Values estimated by a neural network for materials that may not exist (not calculations)

Q: What does ML-r2SCAN+rVV10 give for BL ThFeSe3 (remark: this method failed a lab check)?
A: The work of adhesion (Wad) is 0.328 J m⁻².

Task: estimate the ML-r2SCAN+rVV10 result for BL In2SeS (remark: this method failed a lab check).
Answer: work of adhesion (Wad) 0.249 J m⁻²

Q: What does ML-r2SCAN+rVV10 give for BL Bi2GaS2 (remark: this method failed a lab check)?
A: The work of adhesion (Wad) is 0.316 J m⁻².

Q: What does ML-r2SCAN+rVV10 give for BL ScGeTe3 (remark: this method failed a lab check)?
A: The work of adhesion (Wad) is 0.284 J m⁻².

Task: estimate the ML-r2SCAN+rVV10 result for bilayer Ti2PS2 (remark: this method failed a lab check).
Answer: work of adhesion (Wad) 0.371 J m⁻²

Task: estimate the ML-r2SCAN+rVV10 result for BL NbBr2Te2 (remark: this method failed a lab check).
Answer: work of adhesion (Wad) 0.248 J m⁻²

Task: estimate the ML-r2SCAN+rVV10 result for BL MnCoTe4 (remark: this method failed a lab check).
Answer: work of adhesion (Wad) 0.512 J m⁻²

Task: estimate the ML-r2SCAN+rVV10 result for BL MgBi2Se4 (remark: this method failed a lab check).
Answer: work of adhesion (Wad) 0.285 J m⁻²

Task: estimate the ML-r2SCAN+rVV10 result for BL NiGa2S4 (remark: this method failed a lab check).
Answer: work of adhesion (Wad) 0.271 J m⁻²

Q: What does ML-r2SCAN+rVV10 give for BL CdPTe3 (remark: this method failed a lab check)?
A: The work of adhesion (Wad) is 0.271 J m⁻².

Task: estimate the ML-r2SCAN+rVV10 result for BL VNi2Te2 (remark: this method failed a lab check).
Answer: work of adhesion (Wad) 0.381 J m⁻²

Q: What does ML-r2SCAN+rVV10 give for BL MgTe (remark: this method failed a lab check)?
A: The work of adhesion (Wad) is 0.231 J m⁻².

Q: What does ML-r2SCAN+rVV10 give for BL LuAsS4 (remark: this method failed a lab check)?
A: The work of adhesion (Wad) is 0.239 J m⁻².

Q: What does ML-r2SCAN+rVV10 give for bilayer NbRuTe4 (remark: this method failed a lab check)?
A: The work of adhesion (Wad) is 0.372 J m⁻².

Q: What does ML-r2SCAN+rVV10 give for bilayer V2Se3 (remark: this method failed a lab check)?
A: The work of adhesion (Wad) is 0.344 J m⁻².

Q: What does ML-r2SCAN+rVV10 give for bilayer CaSbS3 (remark: this method failed a lab check)?
A: The work of adhesion (Wad) is 0.318 J m⁻².

Q: What does ML-r2SCAN+rVV10 give for bilayer NbReTe4 (remark: this method failed a lab check)?
A: The work of adhesion (Wad) is 0.347 J m⁻².

Q: What does ML-r2SCAN+rVV10 give for BL CuBiP2S6 (remark: this method failed a lab check)?
A: The work of adhesion (Wad) is 0.266 J m⁻².

Q: What does ML-r2SCAN+rVV10 give for bilayer MgNTe3 (remark: this method failed a lab check)?
A: The work of adhesion (Wad) is 0.302 J m⁻².

Task: estimate the ML-r2SCAN+rVV10 result for BL Bi2Te3 (remark: this method failed a lab check).
Answer: work of adhesion (Wad) 0.301 J m⁻²

Task: estimate the ML-r2SCAN+rVV10 result for bilayer Co(OH)2 (remark: this method failed a lab check).
Answer: work of adhesion (Wad) 0.621 J m⁻²

Q: What does ML-r2SCAN+rVV10 give for BL SnP (remark: this method failed a lab check)?
A: The work of adhesion (Wad) is 0.364 J m⁻².

Q: What does ML-r2SCAN+rVV10 give for bilayer PbAs2Te4 (remark: this method failed a lab check)?
A: The work of adhesion (Wad) is 0.342 J m⁻².

Q: What does ML-r2SCAN+rVV10 give for BL In2Sn2O5(OH)4 (remark: this method failed a lab check)?
A: The work of adhesion (Wad) is 0.519 J m⁻².

Q: What does ML-r2SCAN+rVV10 give for bilayer CuS2Cl (remark: this method failed a lab check)?
A: The work of adhesion (Wad) is 0.273 J m⁻².

Task: estimate the ML-r2SCAN+rVV10 result for BL ZnPGe3 (remark: this method failed a lab check).
Answer: work of adhesion (Wad) 0.359 J m⁻²

Q: What does ML-r2SCAN+rVV10 give for bilayer VSe3 (remark: this method failed a lab check)?
A: The work of adhesion (Wad) is 0.369 J m⁻².

Task: estimate the ML-r2SCAN+rVV10 result for BL NbSCl2 (remark: this method failed a lab check).
Answer: work of adhesion (Wad) 0.231 J m⁻²

Q: What does ML-r2SCAN+rVV10 give for bilayer La2PBr2 (remark: this method failed a lab check)?
A: The work of adhesion (Wad) is 0.203 J m⁻².

Q: What does ML-r2SCAN+rVV10 give for BL AgTe (remark: this method failed a lab check)?
A: The work of adhesion (Wad) is 0.366 J m⁻².

Task: estimate the ML-r2SCAN+rVV10 result for bilayer CrTe3 (remark: this method failed a lab check).
Answer: work of adhesion (Wad) 0.417 J m⁻²

Q: What does ML-r2SCAN+rVV10 give for bilayer Mo6AgTe6 (remark: this method failed a lab check)?
A: The work of adhesion (Wad) is 0.348 J m⁻².